| Compound | Symmetry | Theory | Shear modulus [GPa] |
|---|---|---|---|
| CaMg3O19Ra6W3 | Fm-3m | ML-r2SCAN | 76 |
| BaRh2RuO6 | R3 | ML-r2SCAN | 50 |
| Ni6PbY12 | Im-3 | ML-r2SCAN | 26.7 |
| MgP2W | P6_3/mmc | ML-r2SCAN | 90 |
| TlAg2RhCl4F2 | P-1 | ML-r2SCAN | 8.4 |
| Be2Si3Sr3Zn | Cmcm | ML-r2SCAN | 42.2 |
| Ag5BaIn5Sr | Amm2 | ML-r2SCAN | 23.0 |
| C3Ni7 | P6_3mc | ML-r2SCAN | 72 |
| Al2Ba9La3Zn4 | P-1 | ML-r2SCAN | 9.3 |
| AgAl3Y12 | P4/mmm | ML-r2SCAN | 29.5 |
| GaSbZn | Cm | ML-r2SCAN+rVV10 | 28.9 |
| AuGa3Mg4 | P-3m1 | ML-r2SCAN | 21.8 |